Approximate values: calculated results with some random noise added.

Here the metastable E_CBM - E(0/+) for the As–Be complex (As_{N}–Beᵢ) in gallium nitride (GaN) (remark: the host may rearrange around As_N–Be_i(0)) is given by approximate HSE06 hybrid DFT as -0.05 eV.
For the Al–Mg complex (Al_{Ti}–Mg_{Ti}) in tetragonal TiSrO₃ (remark: sensitive to the host's soft mode; the perfect host can distort, which the reference lacks; the host may rearrange around Al_Ti–Mg_Ti(0); the host may rearrange around Mg_Ti(0)), the binding energy (neutral pair from neutral constituents, positive means attraction) expected from approximate HSE06 hybrid DFT is 0.4 eV.
The predicted max. ETS over solute jumps for vacancy-mediated Cl diffusion on the O sublattice in hexagonal La₂O₃ (+1 charge state) (remark: If the spin changes on the way, to 2 unpaired electrons, the barrier in r2SCAN could be as low as 2.40 eV; If the spin changes on the way, to 2 unpaired electrons, the barrier in HSE06 could be as low as 2.57 eV), using approximate r2SCAN meta-GGA, is 2.48 eV.
Going by approximate PBE0, the E(3+/4+) - E_VBM for the Sn–W complex (Sn_{Ga}–W_{In}) in indium gallium zinc oxide (InGaZnO₄) (P2/m, chemically ordered alloy) (remark: Sn_Ga–W_In(+4) can rearrange into a lower defect; Sn_Ga–W_In(+4) may not be converged; Sn_Ga–W_In(+3) can rearrange into a lower defect) should be about 2.82 eV.
Question: For P for Ge in the film (site 6, with 5 Ti, 1 Ge and 1 Si as neighbours) at a contact of amorphous Ti0.50(Si,Ge)0.50 on Si0.5Ge0.5, wide sample 4, what is the segregation energy with respect to a bulk site in approximate HSE06+SOC? Answer: about -1.24 eV.
With approximate r2SCAN with HSE06 band edges, the Schottky barrier Φn for the ZnS (001)/Nb interface (remark: this method failed a lab check: a barrier's change between two contacts on one III–V crystal; this method failed a lab check: a barrier's change between two nitrides or other such compounds on Si or Ge) is 1.9 eV.
Using approximate HSE06 hybrid DFT, we find that the E_CBM - E(−/0) for the Au–Fe complex (Au_{Si}–Feᵢ) in Si is 0.1 eV.
The approximate r2SCAN with HSE06 band edges data give the Schottky barrier Φn for the H-terminated diamond (111)/NiAl interface (remark: this method failed its lab check) as 4.26 eV.
With the approximate HSE06 hybrid DFT functional, the E_CBM - E(2−/−) for the B–Ti complex (B_{Si}–Ti_{Si}) in beta-Si₃N₄ works out to about 2.1 eV.
